# Output of a DFT surrogate (not first-principles results)

crystal	space group	system	method	specific surface energy [J/m^2]
BaBi2Se4(31-2) slab	No. 15	-	ML-r²SCAN	0.28
CSb7	C2/m	(100) surface	ML-r2SCAN+rVV10	0.25
Li5BiTe(0001) slab	No. 194	-	ML-r²SCAN	0.33
ordered Ca1.5Ba3.5Ga2(105) slab	No. 71	-	ML-r²SCAN	0.44
Y5Ag4Al(101) slab	No. 123	-	ML-r²SCAN	1.23
MoCo(111) slab	No. 67	-	ML-r²SCAN	2.68
Ba3Sc2O6(101) slab	No. 139	-	ML-r²SCAN	0.78
V4Mg2H(100) slab	No. 12	-	ML-r²SCAN	1.18